| Formula | Space group | Case | Functional | Result |
|---|---|---|---|---|
| Hf<sub>7</sub>Sn<sub>4</sub> | R-3m | (02-21) surface plane | ML-RPBE | DFT-RPBE adsorption energy E<sub>ads</sub> of H -1.1 eV |
| Ir<sub>3</sub>S<sub>4</sub> | C2/m | (100) surface plane | an ML model of the study of adsorption in HSE06+D4 (starting from r2SCAN's structures) | CO adsorption energy (HSE06+D4) -2.1 eV |
| Ni<sub>5</sub>Sb<sub>3</sub>Bi | P6<sub>3</sub>/mcm | (11-22) surface plane | ML-RPBE | DFT-RPBE adsorption energy E<sub>ads</sub> of C 3.1 eV |
| SnGe<sub>4</sub>MoN<sub>3</sub> | P6/mmm | (10-13) surface plane | ML-DFT (r2SCAN) | H adsorption energy (r2SCAN) -0.6 eV |
| AgNiO<sub>3</sub> | Cmmm | (130) surface plane | an ML model of the study of adsorption in HSE06 (starting from r2SCAN's structures) | HSE06 adsorption energy of H<sub>2</sub>O -0.8 eV |
| Cu2GeSe3 | Imm2 | (001) surface | ML-DFT (r2SCAN) | H adsorption energy (r2SCAN) 0.4 eV |
| BiSbSe<sub>3</sub> | Pnma | (101) surface plane | ML-RPBE | DFT-RPBE adsorption energy E<sub>ads</sub> of N 2.0 eV |
| WPtP<sub>2</sub> | P6<sub>3</sub>/mmc | (10-14) surface plane | ML-DFT (r2SCAN) | H adsorption energy (r2SCAN) -0.8 eV |
| Cr<sub>8</sub>Pt<sub>2</sub>C<sub>7</sub> | P4/mmm | (001) surface plane | ML-RPBE | E<sub>ads</sub> of CO (RPBE) -1.2 eV |
| copper manganese arsenide | Pnma | (111) surface plane | ML-DFT (r2SCAN) | H adsorption energy (r2SCAN) -0.2 eV |
| Sm<sub>4</sub>YScO<sub>11</sub> | Pnma | (100) surface plane | ML-RPBE | E<sub>ads</sub> of OH (RPBE) 0.7 eV |
| Ta<sub>2</sub>Co<sub>3</sub>Pb | P6<sub>3</sub>/mmc | (10-12) surface plane | an ML model of the study of adsorption in HSE06+D4 (starting from r2SCAN's structures) | ΔE_C* (HSE06+D4) 1.4 eV |
| SrAl<sub>2</sub>Te<sub>2</sub>Se<sub>2</sub> | Cccm | (011) surface plane | ML-DFT (r2SCAN) | ΔE<sub>ads</sub>(H<sub>2</sub>O) at the r²SCAN level -1.0 eV |
| Rb<sub>2</sub>NbSe<sub>2</sub>S | C2/m | (001) surface plane | ML-RPBE | DFT-RPBE adsorption energy E<sub>ads</sub> of H 0.6 eV |
| Ca10MgGe4Pb | I-42m | (211) surface | an ML model of the study of adsorption in HSE06+D4 (starting from r2SCAN's structures) | ΔE_F* (HSE06+D4) -3.3 eV |
| YNiZn | I4/mmm | (116) surface | ML-DFT (r2SCAN) | ΔE<sub>ads</sub>(CO) at the r²SCAN level -2.2 eV |
| Ru2TlP2 | I4/mmm | (107) surface | ML-DFT (r2SCAN) | O adsorption energy (r2SCAN) -0.1 eV |
| Rh<sub>2</sub>Si | I4/mcm | (211) surface plane | an ML model of the study of adsorption in HSE06+D4 (starting from r2SCAN's structures) | ΔE_H* (HSE06+D4) -0.8 eV |
| Ta<sub>7</sub>WB<sub>16</sub> | F222 | (103) surface plane | ML-DFT (r2SCAN) | H adsorption energy (r2SCAN) -0.4 eV |
| Ca<sub>2</sub>Ta<sub>3</sub> | Cmce | (021) surface plane | ML-RPBE | DFT-RPBE adsorption energy E<sub>ads</sub> of H -0.6 eV |
| Sn<sub>8</sub>Al | I4/mmm | (301) surface plane | an ML model of the study of adsorption in HSE06+D4 (starting from r2SCAN's structures) | NH<sub>3</sub> adsorption energy (HSE06+D4) -0.7 eV |
| Tm<sub>2</sub>Mn<sub>3</sub>B | P6<sub>3</sub>/mmc | (0001) surface plane | an ML model of the study of adsorption in HSE06 (starting from r2SCAN's structures) | HSE06 adsorption energy of N -2.1 eV |
| Co4Ga5 | I4/mmm | (310) surface | ML-RPBE | DFT-RPBE adsorption energy E<sub>ads</sub> of H -0.3 eV |
| La4Ni3Sb8 | P-42m | (101) surface | ML-DFT (r2SCAN) | O adsorption energy (r2SCAN) -1.2 eV |